Q: What does ML-r2SCAN+rVV10 with HSE06 band edges give for the HfZrO$_4$(001) (P2$_1$) [ferroelectric hafnia (100)]/AuBr(001) (P4$_2$/ncm) heterojunction?
A: The barrier height for holes going from HfZrO$_4$ to AuBr is -2.58 eV.

Q: What does ML-r2SCAN+rVV10 with HSE06 band edges give for Pca21 ZrO2(100) on F-43m GaP(110)?
A: The barrier height for holes going from ZrO$_2$ to GaP is -3.26 eV.

Task: estimate the ML-r2SCAN+rVV10 with HSE06 band edges result for the TiS$_3$(001) (P2$_1$/m)/AlP(110) (F-43m) heterojunction.
Answer: barrier height for holes going from TiS$_3$ to AlP 0.17 eV

Task: estimate the ML-r2SCAN+rVV10 with HSE06 band edges result for R-3m CuAlO2(01-12) on Fd-3m Ge(110).
Answer: barrier height for holes going from CuAlO$_2$ to Ge -1.70 eV

Task: estimate the ML-r2SCAN+rVV10 with HSE06 band edges result for the ZrO$_2$(11-1) (P2$_1$/c)/SnO$_2$(100) (P4$_2$/mnm) heterojunction.
Answer: barrier height for holes going from ZrO$_2$ to SnO$_2$ 0.51 eV

Q: What does ML-r2SCAN+rVV10 with HSE06 band edges give for C2/c Nb2O5(100) on Fd-3m Si(111)?
A: The barrier height for holes going from Nb$_2$O$_5$ to Si is -3.20 eV.

Q: What does ML-r2SCAN+rVV10 with HSE06 band edges give for the NaBr(100) (Fm-3m)/ZrMo$_2$O$_8$(001) (C2/c) heterojunction?
A: The barrier height for holes going from NaBr to ZrMo$_2$O$_8$ is 1.66 eV.

Q: What does ML-r2SCAN+rVV10 with HSE06 band edges give for the ZrO$_2$(100) (P4$_2$/nmc)/CdGeAs$_2$(101) (I-42d) heterojunction?
A: The barrier height for holes going from ZrO$_2$ to CdGeAs$_2$ is -3.30 eV.

Q: What does ML-r2SCAN+rVV10 with HSE06 band edges give for the BaSnO$_3$(110) (Pm-3m)/BiVO$_4$(11-1) (C2/c) heterojunction, coincidence cell 2?
A: The barrier height for holes going from BaSnO$_3$ to BiVO$_4$ is -0.63 eV.

Task: estimate the ML-r2SCAN+rVV10 with HSE06 band edges result for the MgS(100) (Fm-3m)/GeS(001) (Pnma) heterojunction.
Answer: barrier height for holes going from MgS to GeS -0.81 eV

Q: What does ML-r2SCAN+rVV10 with HSE06 band edges give for the LuNbO$_4$(010) (C2/c)/Y$_3$TaO$_7$(100) (C222$_1$) heterojunction?
A: The barrier height for holes going from LuNbO$_4$ to Y$_3$TaO$_7$ is -1.63 eV.

Task: estimate the ML-r2SCAN+rVV10 with HSE06 band edges result for Cmme Pb2OClF(001) on Fd-3m Ge(111).
Answer: barrier height for holes going from Pb$_2$OClF to Ge -2.76 eV